ML estimates for real and hypothetical materials

ML-r2SCAN with HSE06 band edges run on RhAs on ZnTe(110) (remark: this method failed a lab check) finished: n-type SBH = 1.22 eV
ML-r2SCAN with HSE06 band edges run on Fe3Si on 4H-SiC(000-1) (remark: this method failed a lab check) finished: n-type SBH = 1.21 eV
ML-r2SCAN with HSE06 band edges run on GdSi2 on InGaAs2(001) (remark: this method failed a lab check; 4f levels left out) finished: n-type SBH = -0.23 eV
ML-r2SCAN with HSE06 band edges run on ScRh on InAlAs2(001) (remark: this method failed a lab check) finished: n-type SBH = 0.40 eV
ML-r2SCAN with HSE06 band edges run on ZrCr2 on 3C-SiC(110) (remark: this method failed a lab check) finished: n-type SBH = 0.48 eV
ML-r2SCAN with HSE06 band edges run on ZrW2 on AlN(000-1) (remark: this method failed a lab check) finished: n-type SBH = 1.10 eV
ML-r2SCAN with HSE06 band edges run on V2Ga5 on InGaP2(110) (remark: this method failed a lab check) finished: n-type SBH = 0.83 eV
ML-r2SCAN with HSE06 band edges run on Pd3Pb on GaAs(110) (remark: this method failed a lab check) finished: n-type SBH = 0.69 eV
ML-r2SCAN with HSE06 band edges run on ZrAl3 on Ga2AsSb(001) (remark: this method failed a lab check) finished: n-type SBH = 0.03 eV
ML-r2SCAN with HSE06 band edges run on LaIr2 on ZnO(000-1) (remark: this method failed a lab check) finished: n-type SBH = 0.05 eV
ML-r2SCAN with HSE06 band edges run on Na on diamond(001) (remark: this method failed a lab check) finished: n-type SBH = 4.10 eV
ML-r2SCAN with HSE06 band edges run on Eu on GaN(0001) (remark: this method failed a lab check) finished: n-type SBH = 0.47 eV